Approximate values: calculated results with some random noise added.

If you need the work of separation for a Li2ZrF6(10-10)/trigonal La2O3(0001) junction, approximate r²SCAN+rVV10 gives 1.1 J/m².
For the Qd of Pd migration by the vacancy mechanism in Au (Fm-3m, fcc, on Au's site, paired with a vacancy of Au), approximate r²SCAN yields about 1.24 eV.
When Mn in place of Al or In at the interface of In0.5Al0.5As on InP(001) (1.43×10¹⁴ per cm²) is treated with approximate r²SCAN, the E_seg (relative to bulk In0.5Al0.5As) is 0.0 eV.
The value we adopt for the approximate r²SCAN binding energy (positive = bound) for Si_Hf[0] + W_Hf[+] -> (Si_Hf–W_Hf)[+] of the W_Hf-Si_Hf complex in HfZrO4 (HZO) (No. 7, an ordered alloy) is about 0.60 eV.
The Ec − EF at the interface obtained with approximate r²SCAN with HSE06 band edges for LaPt2 on an AlN(000-1) substrate (remark: this method failed its lab check) is 3.7 eV.
Applied to 1L-MoxW1−xS2 (x = 0.25)/1L-PtSSe (remark: this method failed a lab check: barrier for holes), approximate r²SCAN+rVV10 with HSE06 band edges gives the valence band lineup (bottom layer measured from the top layer) as -0.1 eV.
For a system consisting of F on O's site next to Ti on Zr's site in monoclinic ZrO2 (P21/c), the approximate r²SCAN ΔE relative to the closest pair (lowest found, q = +1, d = 4.91 Å) is about 0.10 eV.
Entry for F in Ta at 750 K: approximate r²SCAN strongest segregation energy = about -1.39 eV.
What does approximate r²SCAN give for the three-dimensional migration energy of vanadium diffusing interstitially in zincblende aluminum arsenide (net charge 0, unpaired electrons: 5)? 0.77 eV.
For the E_seg (relative to bulk In0.5Al0.5As) for Te replacing As or P at the interface of In0.5Al0.5As grown on InP(001) (1.43×10¹⁴ per cm²), the approximate HSE06 value is about -0.1 eV.
Property: [0 0 1] migration barrier; system: Br migration by the interstitial mechanism in GeO2 (P3121, α-quartz, charge +1); approximate r²SCAN value: about 0.99 eV.
The entry for substitutional P on the As site at the In0.5Al0.5As/In0.5Ga0.5As(001) interface (1.44×10¹⁴ per cm²) records the approximate r²SCAN partitioning energy (bulk In0.5Al0.5As minus bulk In0.5Ga0.5As) as 0.02 eV.
The impurity energy at the interface relative to the Ge interior obtained with approximate r²SCAN for H as an interstitial at the interface of Ge on Si0.25Ge0.75(001) (1.59×10¹⁴ per cm²) (remark: the alloy is an ordered stand-in) is about 0.01 eV.
